Estimates, from a fitted model

For each compound: ML-estimated linear thermal expansion coefficient [10⁻⁶/K]; ML-estimated Debye temperature θ_D [K]
SrHO9Cl3, 37.8 266
CaTiH6, 14.3 545
Y2.97Ca0.03GaO6, 10.3 489
Cr0.95Mn0.05, 8.1 600
ZrCo3C3, 8.7 552
Pt0.8Rh0.2, 9.0 258
YV2Ag3O8, 8.6 295
PbGeO4, 5.1 432